# Surrogate-model predictions for known or invented materials

- interface of InSb0.1875As0.8125 with Mg0.1875Cd0.8125Te grown on Zn0.125Cd0.875Te(001): ML-HSE06 + spin-orbit coupling (remark: this method failed a lab check) electron barrier from the first layer into the second 1.24 eV
- interface of Ga0.75In0.25As with AlSb grown on In0.3Ga0.7As(001): ML-HSE06 + spin-orbit coupling (remark: this method failed a lab check) electron barrier from the first layer into the second 0.55 eV
- interface of Cd0.8125Mg0.1875S0.125Te0.875 with Mg0.875Zn0.125Te grown on CdTe(001): ML-HSE06 + spin-orbit coupling (remark: this method failed a lab check) electron barrier from the first layer into the second 0.90 eV
- Si0.40625Ge0.5Sn0.09375/Ge0.9375Sn0.0625 on Si0.5Ge0.5(001): ML-HSE06 + spin-orbit coupling (remark: this method failed a lab check) electron barrier from the first layer into the second 0.11 eV
- interface of AlP0.375As0.625 with Ga0.375Al0.625As grown on GaAs(001): ML-HSE06 + spin-orbit coupling (remark: this method failed a lab check) electron barrier from the first layer into the second 0.38 eV
- interface of Ga0.4375In0.5625As with Al0.6875Ga0.3125As0.5625P0.4375 grown on GaAs(001): ML-HSE06 + spin-orbit coupling (remark: this method failed a lab check) electron barrier from the first layer into the second 0.48 eV
- In0.5625Al0.4375As0.9375P0.0625/Al0.0625Ga0.9375As0.75Sb0.25 on In0.9375Al0.0625P(001): ML-HSE06 + spin-orbit coupling (remark: this method failed a lab check) electron barrier from the first layer into the second -0.10 eV
- interface of In0.25Ga0.75As0.625P0.375 with Ga0.3125In0.6875P grown on Si(110): ML-HSE06 + spin-orbit coupling (remark: this method failed a lab check) electron barrier from the first layer into the second -0.09 eV
- In0.0625Al0.9375Sb/In0.375Al0.1875Ga0.4375Sb on AlSb(001): ML-HSE06 + spin-orbit coupling (remark: this method failed a lab check) electron barrier from the first layer into the second -0.48 eV
- interface of Mg0.5625Zn0.4375Te with CdTe0.3125Se0.6875 grown on ZnTe(001): ML-HSE06 + spin-orbit coupling (remark: this method failed a lab check) electron barrier from the first layer into the second -1.42 eV
- GaAs/In0.125Al0.125Ga0.75As on InP(001): ML-HSE06 + spin-orbit coupling (remark: this method failed a lab check) electron barrier from the first layer into the second 0.02 eV
- interface of Cd0.5Zn0.5Te with CdSe grown on InAs(001): ML-HSE06 + spin-orbit coupling (remark: this method failed a lab check) electron barrier from the first layer into the second -1.04 eV
- interface of Ga0.5In0.5P with Al0.9375In0.0625As grown on InP(001): ML-HSE06 + spin-orbit coupling (remark: this method failed a lab check) electron barrier from the first layer into the second 0.17 eV
- interface of Ga0.6875In0.3125As with In0.125Al0.8125Ga0.0625As0.6875Sb0.3125 grown on GaAs0.3125Sb0.6875(110): ML-HSE06 + spin-orbit coupling (remark: this method failed a lab check) electron barrier from the first layer into the second 1.10 eV
- interface of Ga0.375In0.625As with AlSb0.6875As0.3125 grown on InAs(001): ML-HSE06 + spin-orbit coupling (remark: this method failed a lab check) electron barrier from the first layer into the second 1.15 eV
- interface of Sn0.09375Ge0.90625 with MgS0.75Se0.125Te0.125 grown on Si(110): ML-HSE06 + spin-orbit coupling (remark: this method failed a lab check) electron barrier from the first layer into the second 0.51 eV